# Learned estimates of DFT results for known or invented materials (not simulated directly)

We ran ML-DFT (r2SCAN) on V_Ti[0] in Cr2 O11 Ti4 [P-1, #2] (in the titanium-rich limit) and found that its formation energy is 9.92 eV.

We ran ML-DFT (r2SCAN) on V_O[0] in Ca2 La1 O6 Ta1 [C2/m, #12] (in the oxygen-rich limit) and found that its formation energy is 6.80 eV.

We ran ML-r2SCAN with HSE06 band edges on P_Si in Al1 P1 Si2 [R3m, #160] (growth conditions most conducive to defect formation) (remark: further charges may be stable) and found that its formation energy with Fermi level in mid gap is 0.22 eV.

When non-crystalline Te0.51Bi0.28Se0.21 is calculated with ML-r2SCAN+rVV10 (remark: a learned potential made the glass), the formation energy is -0.11 eV/atom.

When Lu5 Rh1 Se4 [I4/mmm, #139] is calculated with ML-r2SCAN+rVV10, from the Fermi surface, the mean plasma frequency is 3.85 eV.

We ran ML-r2SCAN on a learned potential's paths on Si_i diffusion in Nb1 Si2 [P6_422, #181] (path: the easiest) and found that its migration barrier is 0.58 eV.

We ran ML-r2SCAN+rVV10 on non-crystalline As0.4S0.32Se0.28 (remark: a learned potential made the glass) and found that its Young's modulus is 14.6 GPa.

We ran ML-DFT (r2SCAN) on non-crystalline In0.54Ga0.34Al0.08Zn0.04O1.48 (remark: a learned potential made the glass) and found that its static dielectric constant is 14.0.

We ran ML-DFT (r2SCAN) on the (111) surface of CuSiTeS [Cc] and found that its surface energy is 0.36 J/m².

We ran ML-DFT (r2SCAN) on Ba1 Co1 Ge2 [Cmcm, #63] and found that its plasma frequency is 2.56 eV.

We ran ML-r2SCAN+rVV10 on non-crystalline silicon aluminum oxynitride (Si0.71Al0.29O1.237N0.412) (remark: a learned potential made the glass) and found that its density is 2.68 g/cm³.

When In2 Se5 [C2/m, #12] is calculated with ML-rev-vdW-DF2, the formation energy is -0.33 eV per atom.

When NaMgCl3 [Pnma] (temperature: 300) is calculated with ML-DFT (r2SCAN), the mean lattice thermal conductivity with one isotope of each element at 300 K by the Boltzmann equation in r2SCAN is 1.36 W/(m K).

We ran ML-DFT (r2SCAN) on Be1 K6 O4 (10-10) [P6_3mc, #186] and found that its ionization energy is 1.63 eV.

When the InAlP (87.5% In)/In0.1875Al0.0625Ga0.75As0.25P0.75 interface, strained to In0.125Al0.875As (001) is calculated with ML-HSE06 + SOC (remark: this method failed a lab check), the electron barrier from the first layer into the second is 0.18 eV.

When Ir3 Si2 (0001) [R-3, #148] is calculated with ML-DFT (r2SCAN), the work function is 5.04 eV.

When Ba3 C2 O7 (001) [I4/mmm, #139] is calculated with ML-DFT (r2SCAN), the adsorption energy of H by r2SCAN is 1.28 eV.

When Fm-3m ThN(100)/Pnma LaYO3(001) is calculated with ML-r2SCAN+rVV10 (remark: this method failed a lab check), the work of separation is 1.64 J/m².

When Cs1 Fe1 O6 Si2 [P4/mmm, #123] is calculated with ML-DFT (r2SCAN), the shear modulus is 42.1 GPa.

We ran ML-HSE06 + SOC on the AlGaAs (93.75% Al)/CdSSe (37.5% Se) interface, strained to GaAs (110) (remark: this method failed a lab check) and found that its hole barrier from the first layer into the second is 0.59 eV.

When amorphous La46Mg32Hf22 oxynitride with 26% N is calculated with ML-r2SCAN+rVV10 (remark: a learned potential made the glass), the formation energy is -2.88 eV/atom.

When the Nb_Ba–Ba_Nb double antisite in Ba5 Nb2 O10 [Cmc2_1, #36] (charge: 0) is calculated with ML-DFT (r2SCAN), the energy to exchange two nearby atoms is 3.35 eV.

When FeRh3Cu12 [P2/m] is calculated with ML-DFT (r2SCAN), the estimated band gap is 0.00 eV.

We ran ML-r2SCAN with HSE06 band edges on Nb3Pb on a β-Ga2O3(100) substrate (remark: this method failed a lab check) and found that its electron barrier is 0.45 eV.

When F-43m InSb(110) on Pnma Ca2Si(011) is calculated with ML-r2SCAN+rVV10 with HSE06 band edges, the valence offset (film less substrate) is -0.27 eV.

When non-crystalline Si0.6In0.23Ga0.17O1.8 is calculated with ML-r2SCAN+rVV10 (remark: a learned potential made the glass), the Young's modulus is 74 GPa.

We ran ML-DFT (r2SCAN) on amorphous Sb13Ge17Si14Te56 (remark: a learned potential made the glass) and found that its static dielectric constant is 22.5.

We ran ML-r2SCAN+rVV10 with HSE06 band edges on a R-3m RbLuSe2(10-14)/R-3m RbYS2(11-20) heterostructure, lattice match 2 and found that its valence offset (film less substrate) is 0.78 eV.

We ran ML-HSE06 + SOC on Al0.1875Ga0.8125Sb/In0.125Al0.875As0.5625Sb0.4375 on In0.375Al0.625As(001) (remark: this method failed a lab check) and found that its hole barrier from the first layer into the second is 0.82 eV.

When the β-(Al0.375Ga0.625)2O3/β-Al1.25In0.25Ga0.5O3 interface, strained to β-AlIn0.25Ga0.75O3 (010) is calculated with an ML model of a dielectric-dependent hybrid + SOC (remark: this method failed a lab check), the hole barrier from the first layer into the second is 0.17 eV.

When Ba2 O6 W1 Y1 [C2/m, #12] is calculated with ML-r2SCAN+U, the hole mass is 4.7 m_e.

We ran ML-r2SCAN+rVV10 with HSE06 band edges on monolayer BiOBr on Au(110) (remark: this method failed a lab check) and found that its electron barrier is -0.28 eV.